Task: estimate the ML-DFT-r2SCAN result for Ba2MgSc6Zn in C2/m.
Answer: daylight through a 10 nm film 32 %

Task: estimate the ML-DFT-r2SCAN result for a neutral Mn-site vacancy in TmMn3C in Pm-3m (Mn-rich limit).
Answer: unrelaxed formation energy 1.5 eV